Learned estimates of DFT results for real and hypothetical materials (not first-principles results)

Calculations on C12H21F2AsO3S in No. 4 with ML-r²SCAN+rVV10 yield a splitting of the top two valence bands of 0.003 eV.